# Surrogate-model predictions (not first-principles results)

ML-r2SCAN with spin–orbit coupling gives HfAg<sub>4</sub>Mo<sub>3</sub>As<sub>4</sub>O<sub>16</sub> in C2, no. 5 a conduction spin splitting coefficient α of 0.0839 eV Å.